Machine-learning estimates, not calculations

orthorhombic K2PtS2(011)/tetragonal AlGaAs2(100) [zincblende (110)] by ML-estimated r2SCAN+rVV10 → interface separation energy 0.3 J/m²
B2 HoMg(110)/orthorhombic Nb2B3(010) by ML-estimated r2SCAN+rVV10 → interface separation energy 3.17 J/m²
tetragonal BaCu2O2(001)/tetragonal K2MgH4(001) by ML-estimated r2SCAN+rVV10 → interface separation energy 1.18 J/m²
cubic C(111)/trigonal SrMg2As2(0001) by ML-estimated r2SCAN+rVV10 → interface separation energy 1.94 J/m²
tetragonal YB4(100)/fcc Pt(100) by ML-estimated r2SCAN+rVV10 → interface separation energy 3.97 J/m²
rock-salt HoS(100)/orthorhombic CrB(111) by ML-estimated r2SCAN+rVV10 → interface separation energy 2.03 J/m²
cubic Ba3SnO(100)/orthorhombic Pd3Te2(010) by ML-estimated r2SCAN+rVV10 → interface separation energy 1.77 J/m²
cubic YB6(111)/cubic CoSi2(111) by ML-estimated r2SCAN+rVV10 → interface separation energy 2.28 J/m²
rhombohedral Sb(0001)/orthorhombic Ag3PS4(010) by ML-estimated r2SCAN+rVV10 (remark: this method failed a lab check: work of separation) → interface separation energy 0.36 J/m²
P42/mnm MoO2(101) on Pm-3m Ni3Si(110) by ML-estimated r2SCAN+rVV10 → interface separation energy 2.79 J/m²
tetragonal TaP(001)/α-MoGe2(001) by ML-estimated r2SCAN+rVV10 → interface separation energy 4.97 J/m²
cubic TiN(100)/rhombohedral Bi(0001) by ML-estimated r2SCAN+rVV10 → interface separation energy 0.62 J/m²
cubic Li2Te(111)/tetragonal Ba2ZnN2(101) by ML-estimated r2SCAN+rVV10 → interface separation energy 0.76 J/m²
hexagonal Tc(10-10)/cubic NiAl(110) by ML-estimated r2SCAN+rVV10 → interface separation energy 3.88 J/m²
fcc Ag(100)/hexagonal Y5Ge3(0001) by ML-estimated r2SCAN+rVV10 → interface separation energy 2.14 J/m²
cubic HfC(100)/cubic PtSn2(111) by ML-estimated r2SCAN+rVV10 → interface separation energy 1.08 J/m²
tetragonal CoPt(001)/orthorhombic BaCO3(101) by ML-estimated r2SCAN+rVV10 (remark: this method failed a lab check: work of separation) → interface separation energy 0.78 J/m²
hexagonal NiSb(10-10)/orthorhombic ScGe(001) by ML-estimated r2SCAN+rVV10 → interface separation energy 1.45 J/m²
Fm-3m TiC(100) on Pm-3m TbMg(100) by ML-estimated r2SCAN+rVV10 → interface separation energy 2.39 J/m²
cubic YSe(100)/monoclinic CuAl(10-1) by ML-estimated r2SCAN+rVV10 → interface separation energy 1.66 J/m²
B2 TiRe(111)/cubic InP(111)B by ML-estimated r2SCAN+rVV10 (remark: this method failed a lab check: work of separation) → interface separation energy 4.85 J/m²
tetragonal HfH2(112)/cubic Sc3InN(100) by ML-estimated r2SCAN+rVV10 → interface separation energy 2.71 J/m²
Ba(110) on top of Si-terminated W5Si3(110) (W5Si3 type) by ML-estimated r2SCAN+rVV10 (remark: this method has passed no lab check, and failed one on pairs that react) → work of interfacial separation per unit area 1.93 J/m²
P-3m1 TiSe2(0001) on I41/amd GdVO4(100) by ML-estimated r2SCAN+rVV10 (remark: this method failed a lab check: work of separation) → interface separation energy 0.33 J/m²
Ca(001) on Ga2O3(11−20) (corundum structure) by ML-estimated r2SCAN+rVV10 (remark: this method failed a lab check: a work of adhesion's change between two substrates) → work of interfacial separation per unit area 2.45 J/m²
cubic Ir(100)/tetragonal InGaSb2(001) [zincblende (100)] by ML-estimated r2SCAN+rVV10 (remark: this method failed a lab check: work of separation) → interface separation energy 3.5 J/m²
cubic SrPd2(111)/cubic TiIr3(111) by ML-estimated r2SCAN+rVV10 → interface separation energy 3.02 J/m²
tetragonal Mo3B2(201)/cubic NdSe(100) by ML-estimated r2SCAN+rVV10 → interface separation energy 2.17 J/m²
monoclinic TaTe2(20-1)/orthorhombic PdF4(100) by ML-estimated r2SCAN+rVV10 (remark: this method failed a lab check: work of separation) → interface separation energy 1.09 J/m²
cubic NiAl(111)/wurtzite CuI(10-10) by ML-estimated r2SCAN+rVV10 (remark: this method failed a lab check: work of separation) → interface separation energy 1.7 J/m²
Pm-3m VTc(100) on P4mm PbTiO3(100) by ML-estimated r2SCAN+rVV10 (remark: this method failed a lab check: work of separation) → interface separation energy 3.21 J/m²
cubic CoSi2(111)/cubic C(111) by ML-estimated r2SCAN+rVV10 (remark: this method failed a lab check: work of separation) → interface separation energy 4.78 J/m²